Estimated by a model fitted to DFT

ML-predicted r²SCAN+rVV10 predicts that the NbGe$_2$(0001) (P6$_2$22)/Se(10$\bar{1}$0) (P3$_1$21) interface (remark: this method failed a lab check: work of separation) has a work of separation of 1.67 J/m².
ML-predicted r²SCAN+rVV10 predicts that P-62m Yb3Si5(10-11) on P63/mmc Cd(10-11) has a work of separation of 1.66 J/m².
ML-predicted r²SCAN+rVV10 gives Os(0001) on YF3(111) (β-YF3 structure) (remark: this method failed a lab check: a work of adhesion's change between two substrates) a work of separation of 0.72 J/m².
ML-predicted r²SCAN+rVV10 gives the TaIr$_3$(111) (Pm$\bar{3}$m)/CoSi$_2$(110) (Fm$\bar{3}$m) interface a work of separation of 4.71 J/m².
ML-predicted r²SCAN+rVV10 gives Pnma SrIn2O4(001) on I4/mmm Ba2ZrS4(001) a work of separation of 0.99 J/m².
ML-predicted r²SCAN+rVV10 gives the Cu$_3$Au(110) (Pm$\bar{3}$m)/Cr$_2$AlC(0001) (P6$_3$/mmc) interface a work of separation of 3.7 J/m².
ML-predicted r²SCAN+rVV10 gives Cmcm Nb2B3(010) on I4/m Ga2Te5(101) (remark: this method failed a lab check: work of separation) a work of separation of 2.7 J/m².
ML-predicted r²SCAN+rVV10 predicts that the Zn(0001) (P6$_3$/mmc)/BaSiF$_6$(11$\bar{2}$0) (R$\bar{3}$m) interface (remark: this method failed a lab check: work of separation) has a work of separation of 0.26 J/m².